{"compound": "Br2I4In2Pt", "space_group": "C2/m", "method": "ML-r2SCAN+rVV10 shifted to the HSE06 gap", "efficiency of an ideal solar cell 0.5 μm thick by direct absorption [%]": 16.6}
{"compound": "Cl2F4TcTl2", "space_group": "Cm", "method": "ML-r2SCAN+rVV10 shifted to the HSE06 gap", "efficiency of an ideal solar cell 0.5 μm thick by direct absorption [%]": 0.6}
{"compound": "BrClGe", "space_group": "R3m", "method": "ML-r2SCAN+rVV10 shifted to the HSE06 gap", "efficiency of an ideal solar cell 0.5 μm thick by direct absorption [%]": 1.1}
{"compound": "Rb2MoS4", "space_group": "Pnma", "method": "ML-r2SCAN+rVV10 shifted to the HSE06 gap", "efficiency of an ideal solar cell 0.5 μm thick by direct absorption [%]": 13.6}
{"compound": "AsCrO5", "space_group": "P21/c", "method": "ML-r2SCAN+U shifted to the HSE06 gap", "efficiency of an ideal solar cell 0.5 μm thick by direct absorption [%]": 3.2}
{"compound": "BaCa2Te3", "space_group": "P-3m1", "method": "ML-r2SCAN+rVV10 shifted to the HSE06 gap", "efficiency of an ideal solar cell 0.5 μm thick by direct absorption [%]": 3.3}
{"compound": "Ca14Ge6Sr7Te9", "space_group": "P1", "method": "ML-r2SCAN+rVV10 shifted to the HSE06 gap", "efficiency of an ideal solar cell 0.5 μm thick by direct absorption [%]": 27.6}
{"compound": "G-type O7Pr2Si2", "method": "ML-r2SCAN shifted to the HSE06 gap", "efficiency of an ideal solar cell 0.5 μm thick by direct absorption [%]": 0.0}
{"compound": "Ni3(PO4)2", "space_group": "Cmce", "method": "ML-r2SCAN+U+rVV10 shifted to the HSE06 gap", "efficiency of an ideal solar cell 0.5 μm thick by direct absorption [%]": 0.0}
{"compound": "PrRbS2", "space_group": "P63/mmc", "method": "ML-r2SCAN+rVV10 shifted to the HSE06 gap", "efficiency of an ideal solar cell 0.5 μm thick by direct absorption [%]": 0.6}
{"compound": "Cu3MgSe4Y", "space_group": "P-43m", "method": "ML-r2SCAN shifted to the HSE06 gap", "efficiency of an ideal solar cell 0.5 μm thick by direct absorption [%]": 16.9}
{"compound": "Be3CdCo2S4Se2", "space_group": "P-1", "method": "ML-r2SCAN shifted to the HSE06 gap", "efficiency of an ideal solar cell 0.5 μm thick by direct absorption [%]": 8.8}
{"compound": "RbPdAlF6", "space_group": "Pnma", "method": "ML-r2SCAN shifted to the HSE06 gap", "efficiency of an ideal solar cell 0.5 μm thick by direct absorption [%]": 0.0}
{"compound": "BCa2Gd4O12V", "space_group": "P1", "method": "ML-r2SCAN shifted to the HSE06 gap", "efficiency of an ideal solar cell 0.5 μm thick by direct absorption [%]": 0.4}
{"compound": "In3Te5", "space_group": "P1", "method": "ML-r2SCAN shifted to the HSE06 gap", "efficiency of an ideal solar cell 0.5 μm thick by direct absorption [%]": 27.2}
{"compound": "INpO8P2", "space_group": "C2/m", "method": "ML-r2SCAN shifted to the HSE06 gap", "efficiency of an ideal solar cell 0.5 μm thick by direct absorption [%]": 20.7}
{"compound": "H6MnN10Ti", "space_group": "P21/c", "method": "ML-r2SCAN+rVV10 shifted to the HSE06 gap", "efficiency of an ideal solar cell 0.5 μm thick by direct absorption [%]": 8.6}
{"compound": "Tl3Ni2FeF9", "space_group": "P-3m1", "method": "ML-r2SCAN+U shifted to the HSE06 gap", "efficiency of an ideal solar cell 0.5 μm thick by direct absorption [%]": 0.3}
{"compound": "K4Nb2O10U", "space_group": "P42/nmc", "method": "ML-r2SCAN shifted to the HSE06 gap", "efficiency of an ideal solar cell 0.5 μm thick by direct absorption [%]": 0.2}
{"compound": "CaF7KZr", "space_group": "Cmcm", "method": "ML-r2SCAN shifted to the HSE06 gap", "efficiency of an ideal solar cell 0.5 μm thick by direct absorption [%]": 0.0}
{"compound": "ordered Cs2Rb0.5Li0.5GaF6", "space_group": "P2/m", "method": "ML-r2SCAN shifted to the HSE06 gap", "efficiency of an ideal solar cell 0.5 μm thick by direct absorption [%]": 0.0}
{"compound": "NiO20Sn7V4", "space_group": "R-3c", "method": "ML-r2SCAN+U shifted to the HSE06 gap", "efficiency of an ideal solar cell 0.5 μm thick by direct absorption [%]": 15.0}
{"compound": "B20H18N4", "space_group": "P-1", "method": "ML-r2SCAN+rVV10 shifted to the HSE06 gap", "efficiency of an ideal solar cell 0.5 μm thick by direct absorption [%]": 0.0}
{"compound": "RbRh3S5", "space_group": "C2/m", "method": "ML-r2SCAN shifted to the HSE06 gap", "efficiency of an ideal solar cell 0.5 μm thick by direct absorption [%]": 25.0}